Neural-network predictions for real and hypothetical materials.

According to ML-DFT-r2SCAN, the Ag(F) alloy at 400 K has a GB segregation free energy of -0.66 eV.
At the ML-DFT-r2SCAN level, the W(Y) alloy at 850 K shows a GB segregation free energy of -1.85 eV.
According to ML-DFT-r2SCAN, the Ag(Fe) alloy at 600 K has a GB segregation free energy of -0.10 eV.
According to ML-DFT-r2SCAN, the Al(As) alloy at 850 K has a GB segregation free energy of -0.46 eV.
According to ML-DFT-r2SCAN, O in Ir at 550 K has a GB segregation free energy of -1.41 eV.
According to ML-DFT-r2SCAN, the Co(B) alloy at 500 K has a GB segregation free energy of -1.48 eV.
According to ML-DFT-r2SCAN, the Ru(Sr) alloy at 800 K has a GB segregation free energy of -1.65 eV.
According to ML-DFT-r2SCAN, the W(Sn) alloy at 700 K has a GB segregation free energy of -1.54 eV.
At the ML-DFT-r2SCAN level, the Ni(Ca) alloy at 400 K shows a GB segregation free energy of -1.65 eV.
At the ML-DFT-r2SCAN level, Be in Al at 750 K shows a GB segregation free energy of -0.37 eV.
At the ML-DFT-r2SCAN level, the Pt(Re) alloy at 900 K shows a GB segregation free energy of 0.00 eV.
According to ML-DFT-r2SCAN, the Ta(Mn) alloy at 550 K has a GB segregation free energy of -0.71 eV.